Task: estimate the ML-DFT-HSE06 result for amorphous Si51Al49 oxynitride with 17% N (remark: a learned potential made the glass).
Answer: predicted Eg (with band tails) 4.70 eV

Q: What does an ML model of a learned potential give for a-Ge0.03Si0.11S0.86?
A: The mass density is 1.89 g/cm³.

Q: What does ML-r2SCAN+rVV10 with HSE06 band edges give for a film of hexagonal Pt2B(0001) on tetragonal HgCdTe2(001) [zincblende (100)] (remark: this method failed a lab check)?
A: The electron Schottky barrier is -0.22 eV.

Q: What does ML-r2SCAN+rVV10 give for a-Hf0.56Ta0.24Al0.2O2.02 (remark: a learned potential made the glass)?
A: The E_form is -3.46 eV per atom.

Q: What does ML-DFT-r2SCAN give for Nd1 S3 Sb1 (space group Pnma, orthorhombic)?
A: The formation energy is -1.36 eV per atom.

Q: What does ML-r2SCAN with HSE06's shift give for amorphous Hf70Ni26Mg4 oxide (remark: a learned potential made the glass; this method failed a lab check)?
A: The predicted optical band gap (Tauc) is 4.83 eV.

Task: estimate the ML-DFT-r2SCAN result for SnReO4Cl (space group Pmn21).
Answer: formation energy -1.60 eV per atom

Task: estimate the ML model of a learned potential result for a-La0.61Si0.22Al0.17O1.61.
Answer: mass density 5.08 g/cm³